Properties predicted by machine learning for materials that may not exist (not simulated directly):

## Ir2VTe3 in P21/m
ML-r2SCAN+rVV10 results
electronic DOS g(EF): 0.448 per eV per atom